Surrogate-model predictions for materials that may not exist

Calculations on Pm-3m Ca3PN(110) on Fm-3m LiF(100) with ML-r2SCAN+rVV10 (remark: this method failed a lab check) yield a work of separation of 0.46 J/m². Calculations on a HfSiO4(101) (I4_1/amd)/Ca3BiN(110) (Pm-3m) junction with ML-r2SCAN+rVV10 (remark: this method failed a lab check) yield a work of separation of 1.90 J/m². With ML-r2SCAN+rVV10, we obtain for an Y2BiO2(101) (I4/mmm)/RbNdSe2(10-14) (R-3m) junction (remark: this method failed a lab check) a work of separation of 0.81 J/m². Calculations on a NdOCl(001) (P4/nmm)/InN(11-20) (P6_3mc) junction with ML-r2SCAN+rVV10 (remark: this method failed a lab check) yield a work of separation of 0.68 J/m². Calculations on Fm-3m CsF(110) on C2/c P2Te3O10(100) with ML-r2SCAN+rVV10 (remark: this method failed a lab check) yield a work of separation of 0.38 J/m². Calculations on a PbO(100) (Pbcm)/CrB(111) (Cmcm) junction with ML-r2SCAN+rVV10 (remark: this method failed a lab check) yield a work of separation of 0.75 J/m². With ML-r2SCAN+rVV10, we obtain for a LaGa2(0001) (P6/mmm)/Si2N2O(100) (Cmc2_1) junction (remark: this method failed a lab check) a work of separation of 3.41 J/m². Calculations on Pm-3n Nb3Sn(110) on Ama2 Sr2GeSe4(100) with ML-r2SCAN+rVV10 (remark: this method failed a lab check) yield a work of separation of 2.67 J/m².